* arsenic-antimony-tellurium glass (15 at.% As, 30 at.% Sb and 55 at.% Te): ML-r2SCAN+D3 (remark: a learned potential made the glass) estimated energy gap excluding band tails 0.95 eV
* monoclinic In4Ni2S5O5(11-2) surface (P2_1/c), from the bulk band edges: ML-r2SCAN+U ionization potential 5.53 eV